Ca5MnSi6O18 (space group P-1) was studied in ML-r²SCAN+U and HSE06, where its static dielectric constant equals 7.9.
NaBO2 (space group P42nm) was studied in ML-DFT (r2SCAN), where its static dielectric constant equals 5.95.
Within ML-r²SCAN+rVV10, with PBEsol+U's ε∞, the sodium vanadium sulfide NaVS2 (space group P2_13) is found to have a static dielectric constant of 14.9.
Within ML-r²SCAN+D4, Cd(C5H3O2N2)(N3) (space group P2_1/c) is found to have a static dielectric constant of 4.65.
Within ML-r²SCAN+U and HSE06, the magnesium iron oxide Mg10FeO11 (space group P-1) is found to have a static dielectric constant of 10.4.
Within ML-r²SCAN+U and HSE06, Ba5Y8Fe4O21 (space group P2/c) is found to have a static dielectric constant of 21.9.
Within ML-r²SCAN+U, zirconium vanadate (space group P6_3/mmc) is found to have a static dielectric constant of 13.8.
BaP4O9 (space group P4/n) was studied in ML-PBEsol+U, where its static dielectric constant equals 7.3.
K2TiGe3O9 (space group Cmmm) was studied in ML-DFT (r2SCAN), where its static dielectric constant equals 15.0.
the lanthanum zirconium telluride La4Zr3Te12 (space group P-1) was studied in ML-DFT (r2SCAN), where its static dielectric constant equals 27.4.
Within ML-r²SCAN and r²SCAN+rVV10, Rb3GdTl4Te2Se3 (space group R-3m) is found to have a static dielectric constant of 18.0.
the strontium scandium copper selenide SrScCuSe3 (space group Cmcm) was studied in ML-r²SCAN and r²SCAN+rVV10, where its static dielectric constant equals 18.3.